# Machine-learning estimates for materials that may not exist

- WPt₆Ag (space group No. 123): ML-r2SCAN hyperbolic bandwidth 0.000 eV
- Y2Os3BeSi4 (space group P-4m2): ML-r2SCAN hyperbolic bandwidth 0.000 eV